Approximate values: calculated results with some random noise added.

For Si in place of Al, Ga or In at the interface of In0.5Al0.5P on In0.5Ga0.5P(001) (1.55×10¹⁴ per cm²), we find the approximate r2SCAN impurity segregation energy (interface minus bulk In0.5Ga0.5P) to be about 0.00 eV.
The approximate r2SCAN value of the impurity segregation energy (interface minus bulk InP) for Sc in place of Al or In at the interface of In0.5Al0.5As on InP(001) (1.43×10¹⁴ per cm²) is about -0.04 eV.
For the impurity energy at the interface relative to the Ge interior for interstitial copper at the interface of germanium grown on (001)-oriented Si0.25Ge0.75 (1.59×10¹⁴/cm²) (remark: another sort of site lies lower; the alloy is an ordered stand-in), the approximate r2SCAN value is about -0.16 eV.
For Sb substituting for Ge or Si at the Si/Si0.75Ge0.25(001) interface (1.66×10¹⁴/cm²) (remark: the alloy is an ordered stand-in), the impurity segregation energy (interface minus bulk Si0.75Ge0.25) expected from approximate HSE06 is about 0.0 eV.
As for arsenic replacing germanium or silicon at the interface of Si0.5Ge0.5 grown on (001)-oriented germanium (1.55×10¹⁴/cm²) (remark: the alloy is an ordered stand-in), the impurity segregation energy (interface minus bulk Si0.5Ge0.5) with approximate HSE06 comes out at about 0.03 eV.
With the approximate r2SCAN functional, the impurity energy at the interface relative to the Ge interior for H as an interstitial at the interface of GaAs on Ge(001) (1.55×10¹⁴ per cm²) (remark: another sort of site lies lower) works out to -0.11 eV.
For the Li interstitial at the interface between Si0.75Ge0.25 and the Si(001) substrate (1.69×10¹⁴/cm²) (remark: the alloy is an ordered stand-in), the approximate r2SCAN impurity energy at the interface relative to the Si interior is about -0.07 eV.
When substitutional Ga on Ge or Si sites at the Si0.75Ge0.25/Si(001) interface (1.69×10¹⁴/cm²) (remark: the alloy is an ordered stand-in) is treated with approximate r2SCAN, the impurity energy at the interface relative to the Si interior is about -0.15 eV.
The approximate r2SCAN number for the impurity segregation energy (interface minus bulk Si0.75Ge0.25) of Li as an interstitial at the interface of Si on Si0.75Ge0.25(001) (0.83×10¹⁴ per cm²) (remark: the alloy is an ordered stand-in) is -0.03 eV.
Going by approximate HSE06, the impurity energy at the interface relative to the Si interior for thallium substituted for germanium or silicon at the interface of Ge grown on Si(110) (1.59×10¹⁴/cm²) should be about -0.37 eV.
For reference, the approximate r2SCAN impurity segregation energy (interface minus bulk Al0.5Ga0.5As) for Cu_i at the Al0.5Ga0.5As/GaAs(001) heterointerface (1.56×10¹⁴/cm²) is about 0.0 eV.
System: P in place of As at the interface of In0.5Al0.5As on In0.5Ga0.5As(001) (0.72×10¹⁴ per cm²); functional: approximate r2SCAN; impurity segregation energy (interface minus bulk In0.5Al0.5As): -0.04 eV.
